Neural-network predictions for real and hypothetical materials

ML-DFT-r2SCAN gives Eu(SeO4)F [P21/c, monoclinic] (remark: without LO-TO splitting) a top zone-centre optical mode of 947 cm^-1. ML-r2SCAN+U gives Ba2CoO4 [Ibam, orthorhombic] (remark: without LO-TO splitting) a top zone-centre optical mode of 645 cm^-1.